Estimated by a model fitted to DFT

the GeAsSe(001)/ZnSiN2(010) interface was studied in ML-estimated r2SCAN+rVV10, where its work of separation per unit area equals 0.65 J/m^2. Within ML-estimated r2SCAN+rVV10, the ZrGe(110)/SiGe(110) interface (remark: this method failed a lab check: work of separation) is found to have a work of separation per unit area of 2.12 J/m^2.